Surrogate-model predictions

P63/mmc Tc(0001) on I-42d CuGaS2(103) was studied in estimated r²SCAN+rVV10 (remark: this method failed a lab check: work of separation), where its ideal work of separation equals 2.45 J m-2.